Values estimated by a neural network for real and hypothetical materials (not calculations)

Compound; Symmetry; System; Method; Result
SmCoIn; P-62m; -; ML-DFT-r2SCAN; product of resistivity and electron mean free path along the least favourable axis 38.8 ×10⁻¹⁶ Ω m²
Cs2Cu2F14Nb; R3m, no. 160; -; ML-DFT-r2SCAN; effective mass of electrons in the (001) plane 13.5 m₀
AsC2Zr4; Cmcm, no. 63; -; ML-DFT-r2SCAN; reflectance at a wavelength of 550 nm 40.9 %
BiEu2LuO6; P2_1/c, no. 14; -; ML-DFT-r2SCAN; estimated minimum direct band gap 0.24 eV
C4Sc3Ti; Immm, no. 71; -; ML-DFT-r2SCAN; vibrational Helmholtz energy A_vib at 600 K -14 meV per atom
AsBi2CLa6; P31m, no. 157; -; ML-r²SCAN+rVV10; reflectance at a wavelength of 633 nm 34.0 %
Au2CaMn2Zn; P-3m1, no. 164; -; ML-DFT-r2SCAN; lowest volume plasmon energy Ep 10.8 eV
Ag6CrGeO8; I4_1/amd, no. 141; -; ML-DFT-r2SCAN; volume per atom 14.0 Å³/atom
TiSi2(111) [Fddd]/TaTe4(110) stack; -; -; ML-r²SCAN+rVV10; work function of the film minus that of the substrate 0.70 eV
Cd2CoNbO6; P2_1/c, no. 14; -; ML-r²SCAN+U shifted to the HSE06 gap; Δn at 589 nm 0.035
CoO6PbY2; P2_1/c, no. 14; -; ML-DFT-r2SCAN; energy offset of the next same-spin conduction band 0.30 eV
CaCoPd; Imma, no. 74; -; ML-DFT-r2SCAN; volume-specific absorption cross-section σ_abs/V of a small sphere in H₂O (400–700 nm) 21.3 μm²/μm³
Lu6MoO48W3Y18; R-3, no. 148; neutral Vac_W, W-rich regime; ML-DFT-r2SCAN; change in total magnetic moment 0.17 μ_B
LuLaSn; I4/mmm; -; ML-DFT-r2SCAN; C12 41 GPa
AuGdInSn4Sr4; Pmm2, no. 25; -; ML-DFT-r2SCAN; DOS at the Fermi level (SOC included) 0.343 per eV per atom
ZnGa4Sb4S; R3m; -; ML-DFT-HSE06; estimated SOC-corrected band gap 0.53 eV